Estimated by a model fitted to DFT

When v_Si–Ni_i in c-silicon is calculated with ML-DFT-HSE06, the binding energy (positive if they attract) (between neutral defects) is 1.33 eV.